Task: estimate the ML-r²SCAN+rVV10 result for WSe2 monolayer contacted by Ti2CCl2.
Answer: unrelaxed interfacial cleavage energy 0.29 J m-2

Q: What does ML-r²SCAN+rVV10 give for SnS2 monolayer contacted by Sc(10-10)?
A: The unrelaxed interfacial cleavage energy is 8.81 J m-2.

Q: What does ML-r²SCAN+rVV10 give for monolayer BiOI on HfN(100)?
A: The unrelaxed interfacial cleavage energy is 0.96 J m-2.

Task: estimate the ML-r²SCAN+rVV10 result for PdSe2 monolayer contacted by Ta(111).
Answer: unrelaxed interfacial cleavage energy 6.62 J m-2

Q: What does ML-r²SCAN+rVV10 give for Bi2Se3 monolayer contacted by Pd(111)?
A: The unrelaxed interfacial cleavage energy is 1.56 J m-2.

Task: estimate the ML-r²SCAN+rVV10 result for WSSe monolayer (S side down) contacted by Cu3Au(111).
Answer: unrelaxed interfacial cleavage energy 0.72 J m-2

Task: estimate the ML-r²SCAN+rVV10 result for GaS monolayer contacted by Mo(100).
Answer: unrelaxed interfacial cleavage energy 4.36 J m-2

Task: estimate the ML-r²SCAN+rVV10 result for PbI2 monolayer contacted by Hf(0001).
Answer: unrelaxed interfacial cleavage energy 2.65 J m-2